Q: What does ML-r2SCAN+rVV10 give for double-layer AlFe2S3 (remark: this method failed a lab check)?
A: The work of separation is 0.284 J/m².

Task: estimate the ML-r2SCAN+rVV10 result for double-layer NbSe2I2 (remark: this method failed a lab check).
Answer: work of separation 0.232 J/m²

Q: What does ML-r2SCAN+rVV10 give for double-layer Ag2WS4 (remark: this method failed a lab check)?
A: The work of separation is 0.232 J/m².

Q: What does ML-r2SCAN+rVV10 give for bilayer AcHBr2 (remark: this method failed a lab check)?
A: The work of separation is 0.231 J/m².